Machine-learning estimates for real and hypothetical materials

When NiV₂O₄(TeO₃)₂ (No. 2) is calculated with ML-r²SCAN+U, the estimated band gap is 2.24 eV.

When the junction between MgS and AlGaAs (Al content 56.25%), strained to In₀.₅Al₀.₅Sb (001) is calculated with ML-HSE06+SOC (remark: this method failed a lab check), the hole barrier from the first layer into the second is -1.94 eV.

We ran ML-r2SCAN on B₂₂P₃Se₄ (No. 164) and found that its hole mass is 1.04 m_e.

When N on O's site in Mg2(BO3)F (Pnma) is calculated with ML-DD-RSH-CAM (remark: further charges may be stable), the transition level above valence band (0/-1) is 4.74 eV.